Surrogate-model predictions

LaCuO$_{3}$(01$\bar{1}$2) [R$\bar{3}$c]/CaSnO$_{3}$(010) [Pnma] by ML-r²SCAN+rVV10 (remark: this method failed a lab check: work of separation) → work of separation (WoS) 3.1 J m-2
TmIn$_{3}$(111) [Pm$\bar{3}$m]/ScPt$_{3}$(111) [Pm$\bar{3}$m] by ML-r²SCAN+rVV10 → work of separation (WoS) 3 J m-2
I4/mcm Hf2Si(211) on Cmcm YSi(001) by ML-r²SCAN+rVV10 → work of separation (WoS) 2.4 J m-2
Fm-3m GeTe(100) on I4/mmm Sr2ZnN2(001) by ML-r²SCAN+rVV10 → work of separation (WoS) 0.6 J m-2
Sn(110) [I4$_{1}$/amd]/MgF$_{2}$(110) [P4$_{2}$/mnm] by ML-r²SCAN+rVV10 (remark: this method failed a lab check: work of separation) → work of separation (WoS) 0.4 J m-2
P-421c Pd4S(110) on P4/mmm K2PdCl4(100) by ML-r²SCAN+rVV10 (remark: this method failed a lab check: work of separation) → work of separation (WoS) 0.9 J m-2
TaB(111) [Cmcm]/ZrSi$_{2}$(001) [Cmcm] by ML-r²SCAN+rVV10 → work of separation (WoS) 3.7 J m-2
P6/mmm HfB2(0001) on Pnma LaGaO3(001) by ML-r²SCAN+rVV10 (remark: this method failed a lab check: work of separation) → work of separation (WoS) 3.6 J m-2
Fm-3m TbTe(100) on Cmcm TaB(010) by ML-r²SCAN+rVV10 → work of separation (WoS) 2.3 J m-2
TiSi$_{2}$(010) [Cmcm]/TeO$_{3}$(01$\bar{1}$2) [R$\bar{3}$c] by ML-r²SCAN+rVV10 (remark: this method failed a lab check: work of separation) → work of separation (WoS) 6.5 J m-2
TiO(20$\bar{1}$) [C2/m]/Yb(100) [Fm$\bar{3}$m] by ML-r²SCAN+rVV10 → work of separation (WoS) 1.4 J m-2
BaMoO$_{3}$(100) [Pm$\bar{3}$m]/TbMg(100) [Pm$\bar{3}$m] by ML-r²SCAN+rVV10 → work of separation (WoS) 3.1 J m-2
TbMg(110) [Pm$\bar{3}$m]/KCl(110) [Fm$\bar{3}$m] by ML-r²SCAN+rVV10 (remark: this method failed a lab check: work of separation) → work of separation (WoS) 0.4 J m-2
Ir(111) [Fm$\bar{3}$m]/PdAs$_{2}$(111) [Pa$\bar{3}$] by ML-r²SCAN+rVV10 → work of separation (WoS) 3.6 J m-2
Pt$_{3}$Ge$_{2}$(001) [Pnma]/Ti$_{5}$Si$_{3}$(0001) [P6$_{3}$/mcm] by ML-r²SCAN+rVV10 → work of separation (WoS) 3.6 J m-2
Rh(111) on ZnTiO3(10−14) (ilmenite structure) by ML-r²SCAN+rVV10 (remark: this method failed a lab check: a work of adhesion's change between two substrates) → interfacial cleavage energy 1.4 J m-2